At the ML-r2SCAN+rVV10 with HSE06 band edges level, the Ba₂OTe(001) [P4/nmm]/CuGaO₂(011̄2) [R3̄m] interface shows a VBO (film − the substrate) of 0.49 eV.